Estimates, from a fitted model

ML-estimated electron effective mass m_e* [m₀]
GaS2, 0.53
Ba2Fe5BrO9, 16
cubic Hg2.5Cd1.5S4 (F-43m), 0.09
Zn0.89Cd0.11Se, 0.14
Pb0.86Pd0.14Se, 0.16
Ca3Ga2As4, 0.43
Zn0.95Cd0.05Se, 0.14
Cs3PdBr5, 2.5
Ca4Bi3Te3As2I5, 0.28
Ca2Te, 0.8
SbI, 0.22
AlSb0.95N0.05, 0.19
NdMo2HO8, 3.0
Al7InAs8, 0.33
In0.99Al0.01Te0.99, 0.23
Ga0.98Al0.02Se, 0.16
Cd1.45In1.1Sn0.36Ge0.09O4, 0.21
TbAgS2, 0.49
In12HgAs6Se10, 0.09
Sr3Nb6Si4O26, 1.4
Sr3La3Ga5S15, 0.8
Mg0.9Hg0.1Se, 0.28
GaSb0.8Ge0.2, 0.036
MgSnAs2, 0.08
K3AlTe3, 0.8
Au2Br3, 0.8
cubic AlP0.42Sb0.58 (F-43m), 0.40
cubic Mg1.8Tl0.2Sn (Fm-3m), 0.32
C2.85O0.15Cl5, 3.4
GaSb0.9Bi0.1, 0.030
Tb2SnSe5, 0.20
NiGeO3, 0.35